Output of a DFT surrogate for known or invented materials (not first-principles results).

| Formula | Space group | Case | Functional | Result |
|---|---|---|---|---|
| Ag$_{2}$NaKSe$_{2}$ | P-3m1 | - | ML-r2SCAN+rVV10 | shear modulus 18.9 GPa |
| Au$_{2}$CuPdLa | P4/nmm | (100) surface plane | ML-DFT (r2SCAN) | surface energy 1.07 J/m² |